Read every value below as a machine-learned estimate of what the stated method would give, not as a calculation or measurement. Some random noise has been added.

The short answer is that the surrogate r2SCAN interface segregation energy (referenced to the dopant inside the semiconductor, negative if the best interface site attracts it) for an interstitial Na atom at the buried interface of VN (rock salt)-covered Si(110) (remark: an idealized interface) is about -2.2 eV.
Next is the Ti_i defect in the interfacial region of amorphous SiO1.22N0.52/Si(001) (remark: an idealized interface; a learned potential made the glass), where surrogate r2SCAN puts the segregation energy (minimum dopant energy over interface sites minus its energy within the semiconductor) at -0.5 eV.
Modelling the Pd_i defect where Al (fcc) meets SiGe(110) (remark: an idealized interface) with surrogate r2SCAN, one finds that the segregation energy (energy change on moving the dopant from inside the semiconductor to its most stable interface site) is -2.4 eV.
Result for a single Sc interstitial at the boundary between Ge(001) and a film of amorphous Al0.8Y0.2O1.5 (remark: an idealized interface; a learned potential made the glass), surrogate r2SCAN level, dopant segregation energy: -4.1 eV.
The table lists the surrogate r2SCAN segregation energy (energy change on moving the dopant from inside the semiconductor to its most stable interface site) for a single As atom replacing Ge in the interfacial region of Sb (arsenic type)/Ge(001) (remark: an idealized interface) as about -1.37 eV.
Surrogate r2SCAN predicts the segregation energy (final minus initial energy as the dopant leaves the semiconductor interior for the best interface site) for the RhGe (MnP type)/Si(001) heterointerface hosting Zn occupying one Si site (remark: an idealized interface) to be -2.0 eV.
We report the surrogate r2SCAN segregation energy (dopant energy at the best interface site minus that inside the semiconductor) for a single Hf interstitial placed at the CuAl (relaxed from COD 9017528)-on-Si(001) interface (remark: an idealized interface) as -2.6 eV.
The surrogate r2SCAN prediction for the dopant segregation energy (positive if the dopant prefers the semiconductor interior to every interface site) of P on a host lattice site at the plane of contact between ScCo (relaxed from COD 1523971) and Si(110) (remark: an idealized interface) is -1.85 eV.
Applied to As at a site normally held by Ge at the HfSi (FeB type)/Ge(110) interface (remark: an idealized interface), surrogate r2SCAN gives the energy of segregation (dopant at the optimal interface site minus dopant in the semiconductor) as -1.57 eV.
Surrogate r2SCAN puts the energy of segregation (dopant at the optimal interface site minus dopant in the semiconductor) for C on a host lattice site at the Au/Si(111) interface (remark: an idealized interface) at about -0.5 eV.
For the dopant segregation energy for substitutional Sb at the interface of Si(001) with an overlayer of HfB2 (remark: an idealized interface), the surrogate r2SCAN value is -0.89 eV.
